Machine-learning estimates, not calculations

Crystal; Case; Functional; Result
sinoite (Si2N2O); Cl_O-Y_Si complex; estimated HSE06; binding energy of the pair in charge state 0 1.56 eV
zinc-blende GaAs; nearest-neighbour configuration of the H interstitial and substitutional C on the As site; ML-predicted HSE06; binding energy for C_As(-1) + H_i(+1) → C_As–H_i(0) 1.36 eV
silicon; Al_Si-V_Si complex; estimated HSE06; binding energy of the -1 complex 1.2 eV
monoclinic HfO2; complex of Be at an interstitial site and an interstitial Li atom at nearest-neighbour separation; estimated HSE06; complex binding energy for total charge +1 0.25 eV